# Approximate values from a learned model for real and hypothetical materials

| Compound | Symmetry | Functional | me* in the ab plane [m_0] |
|---|---|---|---|
| KYF₈O₈ | P4/mcc | ML-r2SCAN | 6 |
| Hg3GeSe2F6 | P-3m1 | ML-r²SCAN+rVV10 | 0.5 |
| Rb₃KAu₆O₅ | P31m | ML-r²SCAN+rVV10 | 0.9 |
| Na₁₀Zn₂FeSeO₄ | I4/m | ML-r2SCAN | 0.5 |
| Np₂H₂I₃Cl | P3m1 | ML-r²SCAN+rVV10 | 7 |
| InK3Au6S5 | P31m | ML-r²SCAN+rVV10 | 0.5 |
| Sr₂CrNbO₆ | P6₃/mmc | ML-r²SCAN+U | 1.1 |
| KRbEr₂Te₄ | R-3m | ML-r²SCAN+rVV10 | 0.4 |
| SrGeV2O8 | P-3m1 | ML-r2SCAN | 2.9 |
| ZnReSiO₂N₂ | P-4m2 | ML-r2SCAN | 1.0 |
| NaMnAlF₆ | P-31c | ML-r²SCAN+U | 0.6 |
| LiTlReCl₆ | P-31c | ML-r²SCAN+rVV10 | 8 |